All values below are estimates from a machine-learned model of what the named method would give, not calculations or measurements. Some random noise has been added.

With exchange and correlation described by ML-estimated HSE06, the pair binding energy (neutral charge states, negative if unbound) for an interstitial Pt atom captured by the Be vacancy in wurtzite BeO is about 11.7 eV.
This section concerns the product of one Au atom in an interstitial position falling into a single O vacancy in hafnon, HfSiO4, whose neutral complex binding energy in ML-estimated HSE06 is about 6.54 eV.
The table lists the ML-estimated HSE06 defect binding energy (pair and separate parts all uncharged, positive means bound) for interstitial Pd adjacent to Cd substituting for Ge in Ge as 1.4 eV.
The ML-estimated r2SCAN prediction for the interfacial work of separation (both surfaces relaxed, impurity retained by the one that binds it more strongly) of an interface holding H at 8.2 atoms per nm² between Os(0001) and MoN(0001) (δ-MoN structure) (remark: not checked against measurements) is 2.0 J/m².
The short answer is that the ML-estimated HSE06 pair binding energy for the Mo_Zr substitutional defect as a nearest neighbour of As substituting for Zr in ZrO2 (P21/c) (remark: all defects neutral) is about 4.51 eV.
Question: For the Au(001)/IrO2(100) (rutile structure) junction incorporating an amount of Al equivalent to 1.10 ML (remark: not checked against measurements), what is the work of separation in ML-estimated r2SCAN? Answer: about 1.9 J/m2.
The value we adopt for the ML-estimated r2SCAN+rVV10 relaxed interfacial work of separation of the Ir(001)/ZrSiO4(100) (zircon structure) boundary decorated with 2.5e14 atoms/cm² of O (remark: this method failed a lab check: a work of adhesion's change between two substrates) is 1.5 J/m2.
When the nearest-neighbour configuration of interstitial F and the Co_Si substitutional defect in SiGe is treated with ML-estimated HSE06, the pair binding energy (neutral charge states, negative if unbound) is 1.15 eV.
If you need the neutral complex binding energy for a pair of adjacent defects in Si (Fd-3m) comprising one Zn atom in place of a host Si atom and interstitial Al, ML-estimated HSE06 gives about 2.66 eV.
The value we adopt for the ML-estimated r2SCAN dopant segregation energy of one Cu atom in an interstitial position at the Si(001) face beneath a layer of Ag3Sn (remark: an idealized interface) is about -1.2 eV.
